Surrogate-model predictions

3C-carborundum, vacancy-mediated Ca diffusion on the Si sublattice, -2 charge state by ML-predicted DFT-r2SCAN → migration barrier 4.23 eV
bixbyite diindium trioxide, interstitial Pd (Pd_i) diffusion, +1 charge state by estimated DFT-HSE06 → migration barrier 0.66 eV
garnet Y3Al5O12, interstitial La (La_i) diffusion, +3 charge state by ML-DFT-r2SCAN → migration barrier 1.53 eV
InP (F-43m), Cu migration by the interstitial mechanism, zinc-blende, charge +2 by ML-estimated DFT-HSE06 → migration barrier 0.72 eV
rock-salt magnesium monoxide, vacancy-mediated As diffusion on the O sublattice, +1 charge state by estimated DFT-r2SCAN → migration barrier 3.35 eV